ML-r2SCAN+rVV10 and r2SCAN gives In6Sc4Na6Se15S3 (C2/c, monoclinic) an electron polaron mass of 1.1 m_e.